| Crystal | Space group | Method | Remark | Result |
|---|---|---|---|---|
| CaNi3Se4 | P2/m | ML-r2SCAN and r2SCAN+rVV10 | - | high-frequency dielectric constant 13.4 |
| crystalline MoC gate electrode on a-Al2O3, with 7 O/nm² at the interface | - | ML-r2SCAN | a learned potential made the glass; this method failed a lab check | effective work function (EWF) 5.03 eV |